Estimated by a model fitted to DFT

We ran surrogate HSE06 on a Sc–As defect pair (Sc_Hf–As_Hf) in ferroelectric orthorhombic hafnium oxide (remark: shallow levels aren't counted) and found that its transition level above valence band (-2/-4) is 4.99 eV.